Output of a DFT surrogate for materials that may not exist:

ML-r²SCAN run on tetragonal Na4SnSe4 (P-421c) finished: isochoric specific heat capacity (298 K) = 0.413 kJ/(kg K)
ML-r²SCAN+U run on tetragonal CuPbMoO6 (P42nm) finished: isochoric specific heat capacity (298 K) = 0.379 kJ/(kg K)
ML-r²SCAN+rVV10 run on SrFeSb (P63/mmc) finished: isochoric specific heat capacity (298 K) = 0.272 kJ/(kg K)
ML-r²SCAN+U run on AgPdFeO4 (Imma) finished: isochoric specific heat capacity (298 K) = 0.409 kJ/(kg K)
ML-r²SCAN run on monoclinic Ga2Al2Sb3As (C2) finished: isochoric specific heat capacity (298 K) = 0.290 kJ/(kg K)
ML-r²SCAN+U run on triclinic CdGa2O4 (P-1) finished: isochoric specific heat capacity (298 K) = 0.426 kJ/(kg K)
ML-r²SCAN run on monoclinic IrGe (P21/c) finished: isochoric specific heat capacity (298 K) = 0.178 kJ/(kg K)
ML-r²SCAN run on triclinic Ba2CdIn2Mo2O12 (P1) finished: isochoric specific heat capacity (298 K) = 0.373 kJ/(kg K)
ML-r²SCAN+rVV10 run on SrNb5Se10 (R-3m) finished: isochoric specific heat capacity (298 K) = 0.279 kJ/(kg K)
ML-r²SCAN run on orthorhombic La3NpO8 (Cmcm) finished: isochoric specific heat capacity (298 K) = 0.315 kJ/(kg K)
ML-r²SCAN run on trigonal CaBe7O8 (P3m1) finished: isochoric specific heat capacity (298 K) = 0.952 kJ/(kg K)
ML-r²SCAN run on monoclinic NaLa2NbO6 (P21/c) finished: isochoric specific heat capacity (298 K) = 0.413 kJ/(kg K)